{"compound": "Ni3MnSe2S2", "space_group": "C2, no. 5", "method": "ML-DFT (r2SCAN)", "remark": "without LO-TO splitting", "maximum zone-center phonon frequency (no LO-TO splitting) [cm⁻¹]": 346}
{"compound": "CaGdPd2", "space_group": "Fm-3m", "system": "(111) surface", "method": "ML-r2SCAN+rVV10", "γ_surf [J/m²]": 1.18}
{"compound": "Ti5RuOs4", "space_group": "P4/mmm, no. 123", "method": "ML-DFT (r2SCAN)", "shear modulus μ [GPa]": 135}
{"compound": "YBrF2", "space_group": "C2/m, no. 12", "system": "(001) slab", "method": "ML-r2SCAN+rVV10", "γ_surf [J/m²]": 0.13}
{"compound": "Sb(0001)–TiN(001) (rock salt structure) interface", "method": "ML-r2SCAN+rVV10", "remark": "this method failed a lab check", "W_sep [J/m²]": 0.75}
{"compound": "La4PdN", "space_group": "C2/c, no. 15", "method": "ML-DFT (r2SCAN)", "predicted bandgap energy [eV]": 0.00}
{"compound": "Ca23Ti6As18H16N4", "space_group": "P212121, no. 19", "method": "ML-DFT (r2SCAN)", "shear modulus μ [GPa]": 34.6}
{"compound": "Sm2BaRh2", "space_group": "Immm, no. 71", "method": "ML-DFT (r2SCAN)", "remark": "4f levels left out", "predicted bandgap energy [eV]": 0.00}